Estimates, from a fitted model

Columns: ML-estimated band gap [eV]; ML-estimated formation enthalpy per atom [eV/at.]; ML-estimated volume per atom V₀ [Å³]
Li2S4SiSr, 4.3, -1.6, 20
LaI2.82Br0.18, 3.4, -1.8, 39
K0.4Na3.6HgP2, 1.5, -0.44, 27
Gd4Te3Se4, 0.9, -1.8, 28
orthorhombic CaGeN2 (Pmc2_1), 3.7, -0.8, 13.4
SrCdSiO4, 4.6, -2.8, 13.5
LaCuTe0.95Ir0.05O, 2.2, -2.0, 20
BaYIO2, 4.7, -3.2, 23
ZnAu2Cl8, 2.3, -0.60, 26
La3Ho2As3N6O6, 3.0, -2.0, 14.9
LiTiAg3Te4, 1.4, -0.48, 28
Ge0.75Sn0.25Se, 1.0, -0.33, 24
Zr2MnZn3N6, 2.0, -0.9, 11.7
Li0.48Na0.02Pb1.75SnO4, 3.1, -1.6, 15.0
Gd0.92Y0.08CoO2.968, 1.5, -2.6, 10.6
tetragonal InAg0.02Cu0.98GeSe4 (I-4), 1.4, -0.46, 25